# Values estimated by a neural network for materials that may not exist (not first-principles results)

Calculations on K2Tl3Cl5 (C2/m) with ML-r2SCAN+rVV10 shifted to the HSE06 gap yield a birefringence value (Δn) at λ = 589 nm of 0.040. Calculations on I₂S₂Zr (P1̄) with ML-r2SCAN+rVV10 shifted to the HSE06 gap yield a birefringence value (Δn) at λ = 589 nm of 0.31.